ML-r²SCAN predicts that Eu2Hf4PtC6 (europium hafnium platinum carbide) [Cmmm, orthorhombic] has a visible light transmittance of a 10 nm film of 37 %.
ML-r2SCAN+rVV10 predicts that K2BiAs2 [P-6m2] has a visible light transmittance of a 10 nm film of 55 %.